Machine-learning estimates for possibly hypothetical materials (not calculations).

ML-r²SCAN run on FeSn2Zr (Pmma) finished: plasma frequency along the direction where it is lowest = 1.88 eV
ML-r2SCAN+rVV10 run on AsCa8Ir3S4 (R-3m) finished: plasma frequency along the direction where it is lowest = 1.12 eV